Crystal, Space group, Functional, Mean linear thermal expansion at 300 K by r2SCAN [10⁻⁶/K]
HfBaOS2, No. 123, "ML-r2SCAN, quasi-harmonic to first order", 9.9